Machine-learning estimates, not calculations

According to ML-predicted r2SCAN+rVV10, PdGe (011) covered by Cr3C2 (001) has a work of separation of 2.8 J/m².
At the ML-predicted r2SCAN+rVV10 level, Fm-3m Au(110) on Im-3m Mo(100) shows a work of separation of 3.79 J/m².
According to ML-predicted r2SCAN+rVV10, F-43m GaP(111)A on P-3m1 CaZn2P2(0001) has a work of separation of 1.14 J/m².
At the ML-predicted r2SCAN+rVV10 level, LiCl (100) covered by LaN (100) shows a work of separation of 0.75 J/m².
At the ML-predicted r2SCAN+rVV10 level, Fm-3m ZrB12(100) on Pm-3m HoMg(110) shows a work of separation of 3.58 J/m².
According to ML-predicted r2SCAN+rVV10, Ce (111) on a NiGe (011) substrate (remark: this method has passed no lab check, and failed one on pairs that react) has a work of separation of 3.1 J/m².
At the ML-predicted r2SCAN+rVV10 level, I4/mmm K2HgO2(001) on R-3m NaRhO2(10-14) shows a work of separation of 0.42 J/m².
According to ML-predicted r2SCAN+rVV10, BaSe (100) covered by NbIr (100) (remark: this method failed a lab check: work of separation) has a work of separation of 1.51 J/m².
At the ML-predicted r2SCAN+rVV10 level, Fm-3m LaBi(100) on Fm-3m HoAs(100) shows a work of separation of 0.84 J/m².
According to ML-predicted r2SCAN+rVV10, Sc2O2S (0001) covered by SrHg (111) (remark: this method failed a lab check: work of separation) has a work of separation of 0.74 J/m².
At the ML-predicted r2SCAN+rVV10 level, Hf2Te (100) covered by CrO2 (110) shows a work of separation of 2.97 J/m².
According to ML-predicted r2SCAN+rVV10, AgInS2 (110) covered by SrMg2Bi2 (0001) has a work of separation of 0.89 J/m².
At the ML-predicted r2SCAN+rVV10 level, I41/amd Mo2N(100) on Pm-3m FeCo(110) shows a work of separation of 3.88 J/m².
At the ML-predicted r2SCAN+rVV10 level, I41md TaAs(103) on Ia-3 Dy2O3(110) (remark: this method failed a lab check: work of separation) shows a work of separation of 1.13 J/m².
According to ML-predicted r2SCAN+rVV10, Ti2GaN (10-11) covered by W2B (101) has a work of separation of 3.82 J/m².
According to ML-predicted r2SCAN+rVV10, B13C2 (01-15) covered by Ti2AlC (0001) has a work of separation of 4.89 J/m².